Na3SnTe3 (space group P21/c) by ML-r2SCAN+rVV10 -> n-type DOS effective mass 1.44 m₀
C6H6AgAsF4N4 (space group Pc) by ML-r2SCAN+rVV10 -> n-type DOS effective mass 5.3 m₀
ordered Hf0.875Ti0.125O2 (space group P-42m) by ML-DFT-r2SCAN -> n-type DOS effective mass 11.4 m₀
RbUMn2TlCl10 (space group Cmm2) by ML-r2SCAN+U+rVV10 -> n-type DOS effective mass 12.2 m₀
CsK2HgF6 (space group P21/c) by ML-DFT-r2SCAN -> n-type DOS effective mass 15.7 m₀
Ag3GaSnO5 (space group C2/m) by ML-r2SCAN+rVV10 -> n-type DOS effective mass 0.33 m₀
CaCoOsO6 (space group P312) by ML-r2SCAN+U -> n-type DOS effective mass 7.4 m₀
FrBiBr14 (space group P1) by ML-r2SCAN+rVV10 -> n-type DOS effective mass 7.9 m₀